# Learned estimates of DFT results for real and hypothetical materials

According to ML-r2SCAN+rVV10 with HSE06 band edges, Pb(001) on LiF(001) (rock salt structure) has an electron barrier of 6.08 eV.
At the ML-r2SCAN+rVV10 with HSE06 band edges level, the BeAl2O4(100)/Sb(0001) interface shows an electron barrier of 5.38 eV.
According to ML-r2SCAN+rVV10 with HSE06 band edges, Au(001) on NaCl(110) (rock salt structure) has an electron barrier of 3.35 eV.
According to ML-r2SCAN+rVV10 with HSE06 band edges, the MgCO3(10−14)/Mo(110) interface has an electron barrier of 2.32 eV.
At the ML-r2SCAN+rVV10 with HSE06 band edges level, Au(001) on ZnF2(100) (rutile structure) shows an electron barrier of 1.15 eV.
At the ML-r2SCAN+rVV10 with HSE06 band edges level, the Ta2O5(100)/Hf(0001) interface shows an electron barrier of 0.73 eV.
According to ML-r2SCAN+rVV10 with HSE06 band edges, Ag(111) on PbWO4(001) (scheelite structure) has an electron barrier of 1.20 eV.
According to ML-r2SCAN+rVV10 with HSE06 band edges, the corundum-type In2O3(11−20)/Bi(0001) interface has an electron barrier of -0.42 eV.
At the ML-r2SCAN+rVV10 with HSE06 band edges level, the Nb2O5(111)/Al(111) interface shows an electron barrier of 0.34 eV.
At the ML-r2SCAN+rVV10 with HSE06 band edges level, the CaTiO3(100)/RuAl(110) interface shows an electron barrier of 0.19 eV.
According to ML-r2SCAN+rVV10 with HSE06 band edges, the CaO(110)/NiAl(110) interface has an electron barrier of 1.76 eV.
According to ML-r2SCAN+rVV10 with HSE06 band edges, the β-silicon nitride-type Si3N4(10−10)/CuZn(110) interface has an electron barrier of 3.57 eV.